formula, theory, remark, "effective work of adhesion min(W_sep, 2γ_metal) [J/m2]"
Au(001) bonded to GaN(11−20) (wurtzite type), ML-r²SCAN+rVV10, this method failed a lab check, 1.47